Machine-learning estimates, not calculations

{"compound": "BN", "space_group": "F-43m", "system": "Ru interstitial carrying total charge +2, zinc-blende", "method": "surrogate r2SCAN", "migration barrier [eV]": 3.2}
{"compound": "4H-SiC", "system": "Mn_C–V_C pair, q = -1", "method": "ML-estimated HSE06", "long-range migration barrier [eV]": 4.38}
{"compound": "GaN", "system": "Zr interstitial in charge state +3, wurtzite", "method": "surrogate r2SCAN", "migration barrier [eV]": 1.67}
{"compound": "GaSb", "space_group": "F-43m", "system": "C(Ga) diffusing via V(Ga) carrying total charge -2, zinc-blende", "method": "ML-estimated HSE06", "rate-limiting migration barrier [eV]": 2.5}
{"compound": "TiSi2", "space_group": "Fddd", "system": "Te_Ti bound to a nearest-neighbour Ti vacancy, C54", "method": "surrogate r2SCAN", "kinetic barrier to long-range diffusion [eV]": 4.16}
{"compound": "AlAs", "space_group": "F-43m", "system": "-2 state of vacancy-mediated C_Al (V_Al partner), zinc-blende", "method": "ML-estimated HSE06", "diffusion barrier [eV]": 2.92}
{"compound": "SnO", "space_group": "P4/nmm", "system": "S atom at an interstitial site with charge -2, tetragonal", "method": "estimated r2SCAN", "energy barrier for diffusion (excluding formation) [eV]": 0.41}
{"compound": "Si", "system": "interstitial Zr atom carrying total charge 0, diamond-cubic", "method": "ML-r2SCAN", "migration energy [eV]": 2.21}
{"compound": "GeO2", "space_group": "P3121", "system": "S_i carrying total charge -2, α-quartz", "method": "estimated r2SCAN", "migration energy [eV]": 0.54}
{"compound": "C", "system": "interstitially diffusing Be, q = 0, diamond-cubic", "method": "surrogate r2SCAN", "activation energy for migration [eV]": 1.89}
{"compound": "HfO2", "space_group": "P21/c", "system": "mobile interstitial B [+1], monoclinic", "method": "ML-estimated r2SCAN", "migration barrier [eV]": 1.13}
{"compound": "In2O3", "space_group": "Ia-3", "system": "-1 state of I_i, bixbyite", "method": "ML-r2SCAN", "migration barrier [eV]": 1.67}
{"compound": "TiO2", "system": "In_int in charge state +1, anatase", "method": "ML-predicted r2SCAN", "migration barrier [eV]": 0.87}
{"compound": "InP", "system": "-1 state of interstitial H, zinc-blende", "method": "estimated HSE06", "long-range migration barrier [eV]": 1.12}
{"compound": "Ge", "system": "Mg_Ge with a neighbouring V_Ge carrying total charge -1, diamond-cubic", "method": "surrogate r2SCAN", "migration energy [eV]": 1.33}
{"compound": "β-Si3N4", "system": "interstitial Ti in charge state +4", "method": "estimated r2SCAN", "migration barrier [eV]": 0.58}